{"compound": "TiCo5Ga2", "space_group": "P4/nmm", "method": "ML-DFT (r2SCAN)", "normalized volume derivative of the magnetic moment, (V/M)(dM/dV)": 1.03}